At the ML-r2SCAN+U level, PrTlHF3 (space group No. 148) shows an average phonon wavenumber of 311 cm^-1. According to ML-r2SCAN with HSE06 band edges, LaC2/Si(110), with segregated Be (remark: this method failed a lab check) has a hole Schottky barrier of 0.59 eV. At the ML-r²SCAN level, C5H5Cs (space group No. 62) (for T = 300 K) shows a median relaxation time of heat-carrying phonons of 6.2 ps. According to ML-r²SCAN, La3Ag5 (space group Fdd2) has a D_calc of 7.73 g/cm3. According to ML-r2SCAN+U, W2O4(PO4) (space group No. 19) has a single-crystal elastic constant C66 of 67.3 GPa. According to ML-r²SCAN, LaZn3Sb3 (space group No. 194) has a band gap E_g neglecting spin-orbit coupling (r2SCAN) of 0.10 eV. At the ML-r²SCAN level, VTaCoPt (space group No. 47) shows an A_U of 1.18. At the ML-r²SCAN level, Th2Pd3Sb2 (space group No. 160) shows an imaginary relative permittivity (2nk) at 633 nm of 18.6. At the ML-r²SCAN level, Mn2Cu4InSn (space group No. 166) shows a reflectivity at 550 nm of 48.8 %. According to ML-r2SCAN+U, Au3CuNi8O16 (space group No. 25) has a magnetic energy difference ΔE = E_other − E_FM (lowest-energy other order) of -18 meV per magnetic atom. At the ML-r²SCAN level, Ba2Cr3Co5Sn6Pt3 (space group No. 2) shows a real part of the dielectric constant at a wavelength of 633 nm of 1.7. According to ML-HSE, CaHf2O5 (space group No. 55) has an α_e of 12.2 Å³ per formula unit. At the ML-r²SCAN level, Zr3MnAl5Co8 (space group Cmmm) shows an interband ε_2 at 5 eV of 10.4. According to ML-r2SCAN with spin–orbit coupling, Pr2TeO6 (space group No. 64) has a spin-splitting strength α in the conduction band of 0.0000 eV Å. According to ML-r²SCAN, K3SeF8 (space group I-42m) has a net magnetic moment μ of 0.019 μB/atom. At the ML-r²SCAN level, Co13Ge3 (space group No. 221) shows a phonon free energy at 600 K of -124 meV atom⁻¹. At the ML-r2SCAN+rVV10 level, C12H20N12Na2GeO18 (space group P-1) shows a single-crystal elastic constant C66 of 13.4 GPa. According to ML-r²SCAN, FeP2Ru (space group No. 216) has a ν of 0.290. At the ML-r²SCAN level, ZrCoAl5 (space group No. 123) shows a bulk-to-shear modulus ratio of 1.38. At the ML-r2SCAN+rVV10 level, K3TlCe2Se6 (space group No. 12) shows a valence-band density-of-states effective mass of 4.0 m0. At the ML-r2SCAN+rVV10 level, a R32 Ni3S2(01-12)/Pca2_1 HfO2(110) stack shows a minimum atom–atom distance between film and substrate of 1.89 Å. At the ML-r²SCAN level, Lu5Fe2Sb3As (space group Pmmn) shows a ρ_0λ product of 51.9 ×10⁻¹⁶ Ω m². At the ML-r²SCAN level, CdZnS2 (space group No. 122) shows a Young's modulus of elasticity of 67 GPa. According to ML-r²SCAN, Dy8Co7NiSn7Au (space group No. 123) has a single-crystal elastic constant C44 of 58.1 GPa.